Estimates, from a fitted model

The ML-estimated second-order elastic constant C13 of Mn₂Ni₃, for what it's worth, is 133 GPa.